La0.5Bi0.5ScO3/KTaO3 on KSbO3(001); an ML model of a dielectric-dependent hybrid + SOC (remark: this method failed a lab check); conduction band lineup (KTaO₃ measured from La₀.₅Bi₀.₅ScO₃) -1.06 eV
β-AlGa₀.₇₅In₀.₂₅O₃/β-Al₀.₂₅In₀.₅Ga₁.₂₅O₃ interface grown on β-Al₀.₂₅In₀.₂₅Ga₁.₅O₃(2̄01); an ML model of a dielectric-dependent hybrid + SOC (remark: this method failed a lab check); conduction band lineup (β-Al₀.₂₅In₀.₅Ga₁.₂₅O₃ measured from β-AlIn₀.₂₅Ga₀.₇₅O₃) -0.59 eV
PbGe₀.₅Hf₀.₅O₃/Y₀.₅La₀.₅ScO₃ interface grown on SrHf₀.₂₅Ti₀.₇₅O₃(001); an ML model of a dielectric-dependent hybrid + SOC (remark: this method failed a lab check); conduction band lineup (La₀.₅Y₀.₅ScO₃ measured from PbHf₀.₅Ge₀.₅O₃) 2.40 eV
CaSnO3/KNb0.5Sb0.5O3 on Sr0.5Pb0.5Hf0.75Ti0.25O3(001); an ML model of a dielectric-dependent hybrid + SOC (remark: this method failed a lab check); conduction band lineup (KNb₀.₅Sb₀.₅O₃ measured from CaSnO₃) 0.03 eV
SrHf0.5Sn0.5O3/LaScO3 on La0.5Bi0.5ScO3(001); an ML model of a dielectric-dependent hybrid + SOC (remark: this method failed a lab check); conduction band lineup (LaScO₃ measured from SrHf₀.₅Sn₀.₅O₃) 0.04 eV
CaTi₀.₇₅Sn₀.₂₅O₃/Ag₀.₅K₀.₅NbO₃ interface grown on SrZr₀.₇₅Sn₀.₂₅O₃(001); an ML model of a dielectric-dependent hybrid + SOC (remark: this method failed a lab check); conduction band lineup (K₀.₅Ag₀.₅NbO₃ measured from CaSn₀.₂₅Ti₀.₇₅O₃) -0.68 eV
KSb₀.₇₅Ta₀.₂₅O₃/AgNbO₃ interface grown on Y₀.₅Bi₀.₅Ga₀.₂₅Lu₀.₇₅O₃(001); an ML model of a dielectric-dependent hybrid + SOC (remark: this method failed a lab check); conduction band lineup (AgNbO₃ measured from KTa₀.₂₅Sb₀.₇₅O₃) 0.46 eV
β-Al0.5In0.25Ga1.25O3/β-Al1.25Ga0.75O3 on β-Ga2O3(001); an ML model of a dielectric-dependent hybrid + SOC (remark: this method failed a lab check); conduction band lineup (β-Al₁.₂₅Ga₀.₇₅O₃ measured from β-Al₀.₅In₀.₂₅Ga₁.₂₅O₃) 0.90 eV
KTaO₃/NaSbO₃ interface grown on La₀.₅Y₀.₅Sc₀.₅Lu₀.₅O₃(001); an ML model of a dielectric-dependent hybrid + SOC (remark: this method failed a lab check); conduction band lineup (NaSbO₃ measured from KTaO₃) -1.39 eV
β-Al₀.₅In₀.₂₅Ga₁.₂₅O₃/β-AlGa₀.₅In₀.₅O₃ interface grown on β-Ga₂O₃(2̄01); an ML model of a dielectric-dependent hybrid + SOC (remark: this method failed a lab check); conduction band lineup (β-AlIn₀.₅Ga₀.₅O₃ measured from β-Al₀.₅In₀.₂₅Ga₁.₂₅O₃) 0.03 eV
β-Al₀.₂₅In₀.₂₅Ga₁.₅O₃/β-Ga₁.₅Al₀.₅O₃ interface grown on β-AlIn₀.₂₅Ga₀.₇₅O₃(2̄01); an ML model of a dielectric-dependent hybrid + SOC (remark: this method failed a lab check); conduction band lineup (β-Al₀.₅Ga₁.₅O₃ measured from β-Al₀.₂₅In₀.₂₅Ga₁.₅O₃) 0.23 eV
β-In₀.₅Al₀.₅GaO₃/β-Al₁.₅In₀.₂₅Ga₀.₂₅O₃ interface grown on β-Ga₂O₃(010); an ML model of a dielectric-dependent hybrid + SOC (remark: this method failed a lab check); conduction band lineup (β-Al₁.₅In₀.₂₅Ga₀.₂₅O₃ measured from β-Al₀.₅In₀.₅GaO₃) 1.10 eV